Estimates from a network trained on simulations for real and hypothetical materials (not first-principles results)

Calculations on a CuAu$_3$ (111) [Pm-3m]/KO (010) [Cmce] Schottky contact with ML-r²SCAN+rVV10 with HSE06 band edges (remark: this method failed a lab check) yield an electron barrier of 3.34 eV.

With ML-r²SCAN+rVV10 with HSE06 band edges, we obtain for I41md NbAs(101) on R-3m RbErO2(0001) (remark: this method failed a lab check; 4f levels left out) an electron barrier of 4.40 eV.